Properties predicted by machine learning for real and hypothetical materials (not calculations)

[ML-r²SCAN] Y2Sc3N5 (Cmc21): estimated bandgap energy = 0.5 eV